* monolayer GaSe on Ru(11-20): ML-r2SCAN+rVV10 with HSE06 band edges (remark: this method failed a lab check) Ec − EF at the interface 1.0 eV
* monolayer BiOBr on VSe2: ML-r2SCAN+rVV10 with HSE06 band edges (remark: this method failed a lab check) Ec − EF at the interface 0.3 eV
* Zn (101̄0)/1L SnS₂ junction: ML-r2SCAN+rVV10 with HSE06 band edges (remark: this method failed a lab check) Ec − EF at the interface 0.2 eV
* Cd (101̄0)/1L Sb₂Te₃ junction: ML-r2SCAN+rVV10 with HSE06 band edges (remark: this method failed a lab check) Ec − EF at the interface -0.2 eV